Estimates for ideal, clean interfaces

crystal; functional; remark; work of separation [J/m²]
RbLuO2(0001)/cubic C(111) stack; ML-estimated r²SCAN+rVV10; -; 0.54
AlB2-type YSi2(10-11)/TaRu(111) stack; ML-estimated r²SCAN+rVV10; -; 3.78
Pt(111)/MnP-type PtSi(111) stack; ML-estimated r²SCAN+rVV10; this method has passed no lab check, and failed one on pairs that react; 3.65
Pt3Te4(0001)/PdGe(011) stack; ML-estimated r²SCAN+rVV10; -; 0.94
P212121 Ag2SiO3(011) on P63/mmc BaAgP(10-12); ML-estimated r²SCAN+rVV10; -; 2.15
CuAu3(110)/Ca(110) stack; ML-estimated r²SCAN+rVV10; -; 3.45
GaP(110)/Cs2O(10-14) stack; ML-estimated r²SCAN+rVV10; -; 0.47
ZrRh3(100)/Bi(0001) stack; ML-estimated r²SCAN+rVV10; -; 2.42